36SiO$_{2}$·33SrO·31TiO$_{2}$ glass | ML-r2SCAN+rVV10 (remark: a learned potential made the glass) | modulus of elasticity in tension: 71 GPa
amorphous Zr42La34Si24 oxide | ML-r2SCAN+rVV10 (remark: a learned potential made the glass) | modulus of elasticity in tension: 97 GPa
Cu$_{52}$Ti$_{12}$N$_{36}$ glass | ML-r²SCAN (remark: a learned potential made the glass; the modulus is about 15% above a fully relaxed glass's) | modulus of elasticity in tension: 85 GPa
Fe$_{59}$Co$_{13}$Si$_{13}$P$_{15}$ glass | ML-r²SCAN (remark: a learned potential made the glass; the modulus is about 15% above a fully relaxed glass's) | modulus of elasticity in tension: 157 GPa
59La$_{2}$O$_{3}$·27Al$_{2}$O$_{3}$·14Ta$_{2}$O$_{5}$ glass | ML-r2SCAN+rVV10 (remark: a learned potential made the glass) | modulus of elasticity in tension: 90 GPa
amorphous Y66C34 at 2.505 g/cm³ | ML-r2SCAN+rVV10 (remark: a learned potential made the glass) | modulus of elasticity in tension: 74 GPa
45Ta$_{2}$O$_{5}$·21.7Ga$_{2}$O$_{3}$·33.3SiO$_{2}$ glass | ML-r2SCAN+rVV10 (remark: a learned potential made the glass) | modulus of elasticity in tension: 80 GPa
36In$_{2}$O$_{3}$·35Nb$_{2}$O$_{5}$·29Ga$_{2}$O$_{3}$ glass | ML-r2SCAN+rVV10 (remark: a learned potential made the glass) | modulus of elasticity in tension: 94 GPa
amorphous Si56C44 at 2.343 g/cm³ | ML-r2SCAN+rVV10 (remark: a learned potential made the glass) | modulus of elasticity in tension: 169 GPa
amorphous Ta72Al22Fe6 oxide | ML-r2SCAN+rVV10 (remark: a learned potential made the glass) | modulus of elasticity in tension: 95 GPa
43ZnO·41SnO$_{2}$·16WO$_{3}$ glass | ML-r2SCAN+rVV10 (remark: a learned potential made the glass) | modulus of elasticity in tension: 98 GPa
Ti$_{51}$Ga$_{10}$Te$_{39}$ glass | ML-r2SCAN+rVV10 (remark: a learned potential made the glass) | modulus of elasticity in tension: 60 GPa
W$_{50}$Ta$_{50}$ glass (ρ = 2.404 g/cm³) | ML-r2SCAN+rVV10 (remark: a learned potential made the glass) | modulus of elasticity in tension: 205 GPa
69TiO$_{2}$·31BaO glass | ML-r2SCAN+rVV10 (remark: a learned potential made the glass) | modulus of elasticity in tension: 78 GPa
Fe$_{46}$Co$_{36}$B$_{18}$ glass | ML-r²SCAN (remark: a learned potential made the glass; the modulus is about 15% above a fully relaxed glass's) | modulus of elasticity in tension: 174 GPa
amorphous Ge24Te17S37Se22 | ML-r2SCAN+rVV10 (remark: a learned potential made the glass) | modulus of elasticity in tension: 14.8 GPa